Wherever a method is named below, the value is a machine-learned estimate of what it would give, not a calculation or measurement. Some random noise has been added.

Using ML-HSE06, we find that the interstitial trapping energy (energy before capture minus energy after, neutral charge states throughout) for an interstitial W atom held at a monovacancy with four C substituted in its first shell in germanium is 4.87 eV.
With the ML-r2SCAN functional, the interface segregation energy (lowest-energy interface site minus semiconductor bulk site) for ZrMo2 (relaxed from COD 1522745) on Si(111) with an extra Ru atom between lattice sites at the interface (remark: an idealized interface) works out to -2.4 eV.
The ML-HSE06 value of the binding energy (energy released when two neutral defects form a neutral pair) for one Sr atom in place of a host Si atom and Sb occupying one N site in adjacent positions in the Si3N4 lattice is 6.9 eV.
Estimated pairwise binding energy for Ag on the Ge sublattice next to a single S atom replacing Si in SiGe (F-43m) (remark: all defects neutral) (ML-HSE06): 2.2 eV.
Going by ML-r2SCAN, the interface segregation energy (lowest-energy interface site minus semiconductor bulk site) for the Ta2AlC/Si(001) heterointerface hosting the O_i defect (remark: an idealized interface) should be -0.3 eV.
Applied to Te occupying one O site directly beside an interstitial Au atom in rutile TiO2, ML-HSE06 gives the binding energy (neutral pair relative to its separate neutral parts, positive if bound) as -0.63 eV.
Density functional theory with ML-HSE06 puts the interstitial-to-cluster binding energy for a single Al4V defect in germanium after capturing interstitial C (remark: all defects neutral) at 5.8 eV.
Entry for Hf at an interstitial site paired with W at an interstitial site at nearest-neighbour distance in SiGe (remark: all defects neutral): ML-HSE06 binding energy = about 1.55 eV.
At the ML-r2SCAN level, the relaxed separation work (lower of the values for leaving the impurity on the film or on the substrate) for Ni(001) in contact with HfO2(-111) (baddeleyite structure) across an interface containing 5.7 N atoms per square nanometre (remark: not checked against measurements) is about 0.3 J/m2.
The interface segregation energy (referenced to the dopant inside the semiconductor, negative if the best interface site attracts it) for an extra Pt atom between lattice sites at the plane of contact between Au (fcc) and SiGe(001) (remark: an idealized interface), according to ML-r2SCAN, is -1.5 eV.
The value we adopt for the ML-r2SCAN segregation energy per atom (most stable interface position minus a position inside the semiconductor) of the Zn-on-Si substitution at the buried interface of TiAl-covered SiGe(001) (remark: an idealized interface) is about -1.7 eV.
For rock salt-type MgO(110) covered first with 0.40 ML of B and then with Rh(111) (remark: this method failed a lab check: a work of adhesion's change between two substrates), the relaxed interfacial work of separation at the ML-r2SCAN+rVV10 level of theory is 3.0 J/m².
The pair binding energy (neutral charge states, negative if unbound) that ML-HSE06 assigns to a pair of adjacent defects in SiGe (F-43m) comprising the Li interstitial and one Li atom in place of a host Ge atom is 1.7 eV.
ML-HSE06 defect binding energy (pair and separate parts all uncharged, positive means bound) for Cl occupying one As site next to the Mo interstitial in zinc-blende GaAs: 0.6 eV.
Property: segregation energy (energy change on moving the dopant from inside the semiconductor to its most stable interface site); system: an interface between amorphous In0.9P0.1O1.6 and Si(001) containing Te occupying one Si site (remark: an idealized interface; a learned potential made the glass); ML-r2SCAN value: -1.6 eV.
For B-ended ZrB2(0001) (aluminium diboride structure) coated with Ru(0001), with 1.2e15 atoms/cm² of H at the boundary (remark: not checked against measurements), the film-substrate work of separation (including relaxation, with the impurity remaining on the surface where it is more stable) expected from ML-r2SCAN is 1.3 J/m².
For Be occupying one Ge site as a nearest neighbour of one Ta atom in place of a host Ge atom in SiGe, ordered as zinc blende (the real alloy is random), the binding energy (energy released when two neutral defects form a neutral pair) expected from ML-HSE06 is about 0.8 eV.
The predicted work of separation after relaxation for the Hf(0001)/ZrO2(210) (polar orthorhombic hafnia structure) interface with O at a dose of 3.4e14 cm^-2 (remark: not checked against measurements), using ML-r2SCAN, is 1.5 J/m².
